Estimates, from a fitted model

For each compound: ML-estimated fundamental gap [electron volts]; ML-estimated formation energy [eV/atom]; ML-estimated Debye characteristic temperature [K]; ML-estimated high-frequency dielectric constant; ML-estimated shear modulus [gigapascals]
GaGeTe3 | 0.95, -0.27, 181, 12.4, 15.9
AlAgZn4Se6 | 2.42, -0.8, 247, 6.0, 24.8
P2H18C4S9N2 | 3.24, -0.20, 236, 3.47, 5.2
AgGa0.41In0.59Te2 | 1.11, -0.30, 167, 8.8, 15.8
V0.95P0.05O | 0.16, -2.3, 619, 7.8, 97
K0.04Cs1.96SeI6 | 1.30, -0.77, 103, 6.2, 5.7
SbAl3O6 | 4.67, -2.9, 502, 3.23, 50.1
Lu0.57Pr0.43VO4 | 3.44, -3.1, 391, 3.98, 48.3